Within ML-HSE06 hybrid DFT, Ba3GaN3 in P4/mmm is found to have an electronic dielectric constant of 5.9. Y migration by the vacancy mechanism in Y2Te3 in Fddd (charge: 3, path: the easiest) was studied in ML-HSE06 on a learned potential's paths, where its migration barrier Em equals 1.3 eV. Interstitial H in LaMgTiInO6 in C2/m (in the growth that favours it most) was studied in ML-r2SCAN with HSE06 band edges (remark: further charges may be stable), where its formation energy with the Fermi level at midgap equals 0.2 eV. A neutral Ba vacancy in Ba3Al2N4 in Pnna (Ba-rich) was studied in ML-r2SCAN meta-GGA, where its formation energy E_f equals 3.8 eV. Within ML-HSE06 hybrid DFT, a vacancy on the sulfur sublattice (VS) in Rb₄P₂S₆·6H₂O in #14 (remark: further charges may be stable) is found to have a transition level ε(−/0) measured from the VBM of 3.9 eV. The (01-18) surface of HfNi4Al3 in R-3m was studied in ML-r2SCAN meta-GGA, where its DFT-r2SCAN adsorption energy of atomic fluorine equals -2.1 eV. Within ML-r2SCAN meta-GGA, the (211) surface of Ag16MgZn7Si8Se32 in I-4 is found to have a surface formation energy of 0.4 J/m^2. cubic ZrOS(110) with a tetragonal CuAlS₂(101) overlayer was studied in ML-r2SCAN+rVV10 with HSE06 band edges, where its band offset VBM(CuAlS₂) − VBM(ZrOS) equals 1.3 eV. Within ML-r2SCAN+U and HSE06, Be₃Mn₄Ge₃O₁₂S in #218 is found to have an εs of 7. Within ML-r2SCAN meta-GGA, a Mn₁₃Al₂(011̄) slab in #2 is found to have a surface formation energy of 1.7 J/m^2. An isolated As impurity in Ir in #225 was studied in ML-r2SCAN meta-GGA, where its enthalpy of dissolution of the solute from its elemental form equals 1.6 eV. Ni13Al6Si8O in C2/m was studied in ML-r2SCAN meta-GGA, where its bulk elastic modulus equals 181 GPa. the junction between Ga₀.₈₁₂₅In₀.₁₈₇₅Sb and InAs, coherently strained to (001)-oriented InP was studied in ML-HSE06 with spin–orbit coupling (remark: this method failed a lab check), where its band offset CBM(InAs) − CBM(In₀.₁₈₇₅Ga₀.₈₁₂₅Sb) equals -0.9 eV. the junction between Cd₀.₃₁₂₅Zn₀.₆₈₇₅Se and ZnTe₀.₂₅Se₀.₇₅, coherently strained to (001)-oriented Zn₀.₈₇₅Cd₀.₁₂₅Se was studied in ML-HSE06 with spin–orbit coupling (remark: this method failed a lab check), where its band offset CBM(ZnSe₀.₇₅Te₀.₂₅) − CBM(Zn₀.₆₈₇₅Cd₀.₃₁₂₅Se) equals 0.4 eV. The (121) surface of YbTh2As3 in Immm was studied in ML-r2SCAN+rVV10, where its work function φ equals 3.2 eV. melt-quenched amorphous Ge₀.₀₄As₀.₂₈Sb₀.₁₅Te₀.₄₂Se₀.₁₁ was studied in ML-r2SCAN+D3 (remark: a learned potential made the glass), where its ΔE_form equals 0.0 eV per atom. Within ML-r2SCAN+rVV10, BaCaZnP2 in Cmc21 is found to have a bulk elastic modulus of 52 GPa. Y3O3ClF2 in P2 was studied in ML-r2SCAN+rVV10, where its shear modulus equals 42 GPa. The (100) surface of TiTaRu4Ni2 in P4/mmm was studied in ML-DFT (PBEsol), where its work function φ equals 4.7 eV. a TaPt(101) slab in #123 was studied in ML-RPBE, where its RPBE ΔE_ads(*S) equals -2.5 eV. Within ML-r2SCAN with HSE06 band edges, chlorine replacing oxygen (ClO) in BaCa₂MgSi₂O₈ in #147 (remark: further charges may be stable) is found to have a transition level ε(0/+) measured from the VBM of 5.6 eV. Within ML-r2SCAN meta-GGA, the Tc impurity in Al at T = 650 K is found to have a Gibbs energy of GB segregation of -0.3 eV. Within ML-r2SCAN+rVV10 with HSE06 band edges, the tetragonal TiAlN₂(001) [rock salt (100)]/monoclinic LaTaO₄(100) contact, lattice match 2 (remark: this method failed a lab check) is found to have an n-type SBH of 0.2 eV. cubic TaC(100) grown on fcc Pt(100), lattice match 2 was studied in ML-r2SCAN+rVV10 (remark: this method failed a lab check), where its work of separation equals 3.5 J/m^2. The Mg–Ru antisite pair in RuMg₄ in #152 (charge: 0) was studied in ML-r2SCAN meta-GGA, where its site-exchange energy for two neighboring atoms equals 1.3 eV. Within ML-r2SCAN meta-GGA, LiZr₄Zn₇ in #10 is found to have a plasma energy ħω_p of 2.7 eV. Within ML-r2SCAN meta-GGA, TiNb₇ in #47 is found to have a bulk resistivity at room temperature of 44 micro-ohm cm. Within ML-r2SCAN+rVV10 with HSE06 band edges, Al(111) deposited on LaScO₃(100) is found to have an n-type SBH of 1.7 eV. FrHF₂ in #71 was studied in ML-r2SCAN+rVV10, where its effective mass of electrons equals 0.4 m_0. a Nb₃Os contact to Si(111) was studied in ML-r2SCAN with HSE06 band edges (remark: this method failed a lab check), where its n-type SBH equals 0.4 eV. Within ML-r2SCAN+rVV10 with HSE06 band edges, Zn(0001) deposited on CeO₂(111) is found to have an n-type SBH of 0.8 eV. the junction between β-AlGa₀.₅In₀.₅O₃ and β-In₀.₅Al₀.₅GaO₃, coherently strained to (001)-oriented β-Al₁.₅Ga₀.₅O₃ was studied in an ML model of a dielectric-dependent hybrid with spin–orbit coupling (remark: this method failed a lab check), where its band offset CBM(β-Al₀.₅In₀.₅GaO₃) − CBM(β-AlIn₀.₅Ga₀.₅O₃) equals -0.1 eV.